Estimated by a model fitted to DFT

compound & functional & remark & work of separation [J/m2] \\
\hline
fcc copper (110)/corundum-type chromia (10-11) & ML-r²SCAN+rVV10 & this method failed a lab check: work of separation & 1.92 \\
orthorhombic Cu2SnTe3 (010)/tetragonal dititanium nitride (111) & ML-r²SCAN+rVV10 & - & 2.42 \\
tetragonal tantalum phosphide (103)/hexagonal tungsten carbide (10-11) & ML-r²SCAN+rVV10 & - & 3.5 \\
Fm-3m Co(100) on R-3m SrZrN2(10-14) & ML-r²SCAN+rVV10 & this method failed a lab check: work of separation & 1.17 \\
orthorhombic lead(II) oxide (100)/hexagonal sodium antimonide (0001) & ML-r²SCAN+rVV10 & - & 0.31 \\
CoAl(110) on TiC(110) (rock salt structure) & ML-r²SCAN+rVV10 & this method has passed no lab check, and failed one on pairs that react & 4.15 \\
F-43m TiNiSn(110) on F-43m AlSb(110) & ML-r²SCAN+rVV10 & - & 2.36 \\
rhodium (001)/ζ-Fe2N-structured divanadium carbide (110) interface & ML-r²SCAN+rVV10 & this method has passed no lab check, and failed one on pairs that react & 5.53 \\
cubic HoTl (110)/cubic LaRu2 (110) & ML-r²SCAN+rVV10 & - & 3.14 \\
rutile-type iridium oxide (101)/hexagonal SrPd5 (0001) & ML-r²SCAN+rVV10 & - & 2.71 \\
cubic tantalum carbide (100)/tetragonal Ir3Si (101) & ML-r²SCAN+rVV10 & - & 3.42 \\
rutile-type iridium oxide (110)/tetragonal Mn2Au (001) & ML-r²SCAN+rVV10 & - & 4.43 \\
monoclinic niobium diarsenide (20-1)/hexagonal Pt2Si3 (0001) & ML-r²SCAN+rVV10 & - & 1.99 \\
tetragonal Ta3B2 (100)/face-centered cubic gold (110) & ML-r²SCAN+rVV10 & - & 3.86 \\
sodium (110)/Mo-terminated rhombohedral MoB2-structured molybdenum diboride (0001) interface & ML-r²SCAN+rVV10 & this method has passed no lab check, and failed one on pairs that react & 1.45 \\
cubic lanthanum monoselenide (100)/D0a Cu3Al (021) & ML-r²SCAN+rVV10 & - & 1.89 \\
face-centered cubic gold (110)/cubic cesium hexachlorostannate (110) & ML-r²SCAN+rVV10 & this method failed a lab check: work of separation & 0.33 \\
TiAl3-type NbGa3 (101)/trigonal titanium ditelluride (0001) & ML-r²SCAN+rVV10 & - & 0.98 \\
orthorhombic platinum monogermanide (011)/body-centered cubic molybdenum (110) & ML-r²SCAN+rVV10 & - & 3.46 \\
hexagonal niobium disilicide (0001)/β-ThCl4 (101) & ML-r²SCAN+rVV10 & this method failed a lab check: work of separation & 0.67 \\
B2 NdZn (110)/hexagonal vanadium aluminum carbide (10-10) & ML-r²SCAN+rVV10 & - & 2.21 \\
Al3Sc(111) on MoB2(10−14) (rhombohedral MoB2 structure) & ML-r²SCAN+rVV10 & this method has passed no lab check, and failed one on pairs that react & 3.15 \\
silica (110) [I-42d]/tetragonal mercuric iodide (001) & ML-r²SCAN+rVV10 & - & 0.74 \\
cubic YPd3 (110)/rhombohedral barium titanate (11-20) & ML-r²SCAN+rVV10 & this method failed a lab check: work of separation & 2.02 \\